Nd$_2$Ru$_2$W$_2$O$_{13}$ has an ML-estimated band gap of approximately 1.8 eV.